In place of calculations or measurements, all entries below give a machine-learned model's estimate of what the named method would yield. Some random noise has been added.

The impurity-modified work of separation obtained with ML-predicted r2SCAN for the Ni(001)/LiGaO2(010) stack with 0.44 ML of H between the layers (remark: not checked against measurements) is about 1.05 J/m^2.
For the work of separation of K(110)/Si-terminated La2SiO5(010) with O at 11.3 atoms per nm² between film and substrate (remark: not checked against measurements), ML-predicted r2SCAN yields about 0.1 J/m^2.
Evaluating the relaxed separation work (lower of the values for leaving the impurity on the film or on the substrate) for the Mo(110)/NbB(010) interface with Cl at 12.0 atoms per nm² (remark: not checked against measurements) with ML-predicted r2SCAN gives 1.7 J/m^2.
System: a layer of Sb(0001) on a substrate of CoSi2(111) with Cr at 0.43 monolayer coverage sandwiched between them (remark: this method has passed no lab check, and failed one on pairs that react); functional: ML-predicted r2SCAN+rVV10; work of adhesion (energy per area to part the interface into relaxed surfaces, leaving the impurity where the energy is lower): 1.4 J/m^2.
ML-predicted r2SCAN+rVV10 puts the film-substrate work of separation (including relaxation, with the impurity remaining on the surface where it is more stable) for the interface between Sb(0001) and LaGaO3(120) containing a sheet density of 6.1e14 F atoms per cm² (remark: this method failed a lab check: a work of adhesion's change between two substrates) at 1.1 J/m^2.
Property: relaxed separation work; system: the Ru(0001)-on-O-terminated PdCoO2(0001) interface carrying F at 12.5 atoms per nm² (remark: not checked against measurements); ML-predicted r2SCAN value: 0.2 J/m^2.
Density functional theory with ML-predicted r2SCAN+rVV10 puts the relaxed adhesion energy (work per area to split the interface, minimized over which surface keeps the impurity) for Ta(110) bonded to YOF(0001) with 3.2e14 atoms/cm² of Mg in between (remark: this method failed a lab check: a work of adhesion's change between two substrates) at about 0.7 J/m^2.
ML-predicted r2SCAN+rVV10 puts the relaxed work of separation (cost per unit area of detaching the film, with the impurity on the more favourable face) for Pd(111) on KTaO3(110) with 5.9e14 H atoms per square centimetre where the two meet (remark: this method failed a lab check: a work of adhesion's change between two substrates) at 0.9 J/m^2.
At the ML-predicted r2SCAN+rVV10 level, the separation energy per unit area (after relaxation, impurity kept on the side that minimizes the energy) for the Au(111)/zinc blende-type SiC(110) boundary decorated with a sheet density of 1.2e15 Zr atoms per cm² (remark: this method failed its lab check) is 3.8 J/m^2.
